Rough figures, taken from calculations and perturbed at random

{"compound": "ZnO", "system": "complex of Cu incorporated on the Zn sublattice and a Zn vacancy", "method": "approximate DFT-HSE06", "transition level ε(0/+) measured down from the CBM [eV]": 1.6}